Surrogate-model predictions

{"formula": "bixbyite In2O3", "case": "Ca at an In site next to interstitial N", "xc": "ML-estimated HSE06", "binding energy, neutral complex from neutral partners [eV]": 2.31}
{"formula": "quartz-type GeO2", "case": "La atom occupying a Ge site next to N on the O site", "xc": "ML-estimated HSE06", "binding energy (Fermi level at mid-gap) [eV]": 0.42}
{"formula": "zinc-blende SiC", "case": "interstitial Na next to O on the Si sublattice", "xc": "ML-HSE06", "binding energy (positive if they attract) (O_Si(+1) + Na_i(+1) → O_Si–Na_i(+2)) [eV]": 0.32}
{"formula": "β-Ga2O3", "case": "F_O-Ga_i complex", "xc": "surrogate HSE06", "binding energy of the +4 complex [eV]": -1.16}
{"formula": "α-GaN", "case": "one Ge atom in place of a host Ga atom as a nearest neighbour of La substituting for Ga", "xc": "ML-estimated HSE06", "reaction energy gain for Ge_Ga(+1) + La_Ga(0) → Ge_Ga–La_Ga(+1) [eV]": 0.11}
{"formula": "α-quartz SiO2", "sg": "P3221", "case": "N_O substitutional defect with one Al atom in place of a host Si atom as its nearest neighbour", "xc": "estimated HSE06", "binding energy in the neutral charge state [eV]": 1.55}
{"formula": "wurtzite AlN", "case": "single Mn atom replacing Al in the first coordination shell of Zn at a site normally held by Al", "xc": "ML-predicted HSE06", "binding energy when E_F lies at the conduction band's bottom [eV]": -0.53}
{"formula": "cubic diamond (C)", "case": "1NN complex of Si on the C sublattice with one C atom in an interstitial position", "xc": "surrogate HSE06", "charge-neutral pair binding energy [eV]": 1.21}